Estimated by a model fitted to DFT

ML-estimated r²SCAN+rVV10 run on cubic RbCl(110)/cubic TlBr(110) finished: separation work = 0.3 J m-2